Surrogate-model predictions

- P63mc MoN(11-20) on I41/amd Mo2N(101): ML-estimated r²SCAN+rVV10 W_sep 4.63 J m⁻²
- film of LiCoO2(0001) (R-3m) on NaNO3(0001) (R-3c): ML-estimated r²SCAN+rVV10 W_sep 0.53 J m⁻²